Approximate values from a learned model for materials that may not exist (not first-principles results):

Task: estimate the ML-hybrid DFT (HSE06) result for the (11-20) surface of SrMg6Al6Ti2O20 (R-3) (from the bulk band edges).
Answer: ionization potential 7.18 eV

Task: estimate the ML model of the study of adsorption in HSE06 (starting from r²SCAN+rVV10's structures) result for a (201)-oriented surface of Pa2Pb2O7 (Cmmm).
Answer: adsorption energy of CO by HSE06 -0.22 eV

Task: estimate the ML model of a dielectric-dependent hybrid+SOC result for the PbHfO3/BiScO3 heterojunction (substrate: LaSc0.75In0.25O3(001)) (remark: this method failed a lab check).
Answer: hole barrier from the first layer into the second 0.07 eV

Task: estimate the ML-r²SCAN+rVV10 with HSE06 band edges result for Ni3Sn4(001) on a KH(100) substrate (remark: this method failed a lab check).
Answer: electron barrier 1.56 eV

Q: What does ML-DFT (r2SCAN) give for a (0001)-oriented surface of Al2GeTe (P-3m1)?
A: The ionization potential is 4.60 eV.

Q: What does an ML model of a dielectric-dependent hybrid+SOC give for the KNbO3/NaTaO3 heterojunction (substrate: KTaO3(001)) (remark: this method failed a lab check)?
A: The hole barrier from the first layer into the second is 0.20 eV.

Q: What does ML-DFT (r2SCAN) give for melt-quenched amorphous SiTaOxNy (Si:Ta = 82:18, O:N = 77:23) (remark: a learned potential made the glass)?
A: The formation energy is -2.39 eV/atom.

Q: What does ML-r²SCAN+rVV10 give for amorphous Ga47Zn42In11 oxide (remark: a learned potential made the glass)?
A: The density is 5.53 g/cm³.

Task: estimate the ML-hybrid DFT (HSE06) result for Rb3Mn8In3F22 (I4/mmm).
Answer: estimated band gap 4.24 eV

Task: estimate the ML-HSE06+SOC result for In0.375Al0.625As0.6875Sb0.3125/GaAs0.8125P0.1875 on InP(110) (remark: this method failed a lab check).
Answer: hole barrier from the first layer into the second 0.03 eV

Task: estimate the ML-DFT (r2SCAN) result for Mg2RbNF2 (P-3m1).
Answer: electronic permittivity by r2SCAN 3.10

Task: estimate the ML-r²SCAN with hybrid band edges result for amorphous SrO in contact with 1L-MoTe2 (remark: a learned potential made the glass; this method failed a lab check).
Answer: electron barrier 2.28 eV

Q: What does ML-hybrid DFT (HSE06) give for Ta7PdK8O23F (P4mm)?
A: The electronic permittivity is 4.55.

Q: What does an ML model of a dielectric-dependent hybrid+SOC give for the β-In0.5Ga1.5O3/β-Al0.25Ga1.75O3 heterojunction (substrate: β-Al0.25Ga1.75O3(001)) (remark: this method failed a lab check)?
A: The hole barrier from the first layer into the second is 0.14 eV.

Q: What does ML-r²SCAN+rVV10 with HSE06 band edges give for Pd(111) on HfO2(100) (polar orthorhombic hafnia structure)?
A: The electron barrier is 2.50 eV.

Task: estimate the ML-DFT (r2SCAN) result for a (10-1)-oriented surface of NiB3 (P21).
Answer: surface energy 1.81 J/m²